crystal	functional	remark	estimated E_g (Tauc) [eV]
Ti0.74Zr0.26OxNy glass (N/(N+O) = 0.22)	ML-r2SCAN with HSE06's shift	a learned potential made the glass; this method failed a lab check	3.31
amorphous Pb33Te26Si22La19 oxide	ML-r2SCAN with HSE06's shift	a learned potential made the glass; this method failed a lab check	3.67
amorphous B64Li25Mo11 oxide	ML-r2SCAN with HSE06's shift	a learned potential made the glass; this method failed a lab check	4.50
amorphous La62Si15Hf13Al10 oxynitride with 11% N	ML-r2SCAN with HSE06's shift	a learned potential made the glass; this method failed a lab check	4.28
Zn0.71Si0.15La0.14OxNy glass (N/(N+O) = 0.12)	ML-r2SCAN with HSE06's shift	a learned potential made the glass; this method failed a lab check	3.11
amorphous Hf51Zr19Si15Ta15 oxide	ML-r2SCAN with HSE06's shift	a learned potential made the glass; this method failed a lab check	5.11
Mg53Nb18Se29 glass	ML-r2SCAN with HSE06's shift	a learned potential made the glass; this method failed a lab check	2.25
Si0.71Ba0.29OxNy glass (N/(N+O) = 0.05)	ML-r2SCAN with HSE06's shift	a learned potential made the glass; this method failed a lab check	5.85